compound  symmetry  functional  quasi-static Q_LSPR (−ε_1/ε_2) at 633 nm
Gd2Zn7In2Au2  Cmmm  ML-r²SCAN  0.21